Q: What does ML-r2SCAN with HSE06's shift give for a-SiTeSe (atomic ratio Si:Te:Se = 17:15:68) (remark: a learned potential made the glass; this method failed a lab check)?
A: The estimated optical gap E<sub>opt</sub> from Tauc extrapolation is 1.29 eV.

Task: estimate the ML-r2SCAN with HSE06's shift result for amorphous Zr69Ti31 oxynitride with 44% N (remark: a learned potential made the glass; this method failed a lab check).
Answer: estimated optical gap E<sub>opt</sub> from Tauc extrapolation 3.04 eV

Task: estimate the ML-r2SCAN with HSE06's shift result for amorphous Ta65Te26Si6Ti3 oxide (remark: a learned potential made the glass; this method failed a lab check).
Answer: estimated optical gap E<sub>opt</sub> from Tauc extrapolation 4.26 eV

Q: What does ML-r2SCAN with HSE06's shift give for a-SbTeS (atomic ratio Sb:Te:S = 48:17:35) (remark: a learned potential made the glass; this method failed a lab check)?
A: The estimated optical gap E<sub>opt</sub> from Tauc extrapolation is 0.81 eV.

Q: What does ML-r2SCAN with HSE06's shift give for a-SiSb (atomic ratio Si:Sb = 31:69) (remark: a learned potential made the glass; this method failed a lab check)?
A: The estimated optical gap E<sub>opt</sub> from Tauc extrapolation is 0.38 eV.

Task: estimate the ML-r2SCAN with HSE06's shift result for amorphous Ca70Pb30 oxide (remark: a learned potential made the glass; this method failed a lab check).
Answer: estimated optical gap E<sub>opt</sub> from Tauc extrapolation 2.90 eV

Task: estimate the ML-r2SCAN with HSE06's shift result for amorphous N97Ge3 oxide (remark: a learned potential made the glass; this method failed a lab check).
Answer: estimated optical gap E<sub>opt</sub> from Tauc extrapolation 4.34 eV

Task: estimate the ML-r2SCAN with HSE06's shift result for amorphous In78La22 oxide (remark: a learned potential made the glass; this method failed a lab check).
Answer: estimated optical gap E<sub>opt</sub> from Tauc extrapolation 2.56 eV